Machine-learned estimates follow: all values approximate what the named method would give, and none is a calculation or measurement. Some random noise has been added.

Going by ML-estimated HSE, the Eb (neutral pair from neutral constituents, energy released on pairing) for a Sb–vacancy defect pair (Sb_{Si}–V_{O}) in zircon-type ZrSiO4 should be about 4.1 eV.
For the B_i–As_O center in wurtzite beryllium monoxide (P63mc, no. 186), we find the ML-estimated HSE pairing energy (neutral defects, isolated defects minus complex) to be about 5.7 eV.
Property: pair binding strength (energy by which the neutral pair lies below its separate neutral constituents); system: the S vacancy next to silicon substituting for S in ML MoS2; ML-estimated HSE value: about 1.7 eV.
For interstitial F next to interstitial Zr in cubic BAs (F-43m), the Eb (positive means attraction) for neutral defects expected from ML-estimated HSE is 1.5 eV.
The value we adopt for the ML-estimated HSE binding energy (positive if they attract) (between neutral defects) of a F-for-As substitution complexed with a Ti-for-Al substitution in zinc-blende AlAs is 0.6 eV.
The entry for the titanium-on-W substitution with an empty W lattice site as its nearest neighbour in ML WSe2 records the ML-estimated HSE neutral complex binding energy as about 1.0 eV.
According to ML-estimated HSE, the binding energy (positive if they attract) (between neutral defects) for interstitial O next to interstitial Ta in beta-Si3N4 (P63/m) equals 5.94 eV.
Our ML-estimated HSE estimate of the association energy (neutral defects, positive means attraction) for the Cl-C pair (ClN–CAl) in wurtzite aluminum nitride is 2.9 eV.
Result for a complex of an oxygen vacancy and molybdenum in an interstitial position (V_O–Mo_i) in tetragonal SnO, ML-estimated HSE level, binding energy (positive if they attract) (between neutral defects): 0.8 eV.
The ML-estimated HSE functional places the binding energy E_b for neutral defects (isolated defects minus complex) for a complex of the vanadium interstitial and the Pd interstitial in wurtzite ZnO (P6_3mc, No. 186) at 1.62 eV.
The ML-estimated HSE number for the pair binding energy (positive = bound) for neutral defects of a pair made of carbon in an interstitial position and hafnium-site gold in o-hafnium dioxide (Pca2₁) is 3.2 eV.
ML-estimated HSE | a defect pair of Bi replacing O and H replacing O in ceria (ceric oxide) (No. 225) | pair binding energy for neutral pair from neutral constituents (energy released on pairing) | -0.5 eV
For the binding energy (positive if they attract) (between neutral defects) for the complex formed by the C interstitial and a Zn-for-B substitution in cubic BAs, the ML-estimated HSE value is 1.10 eV.
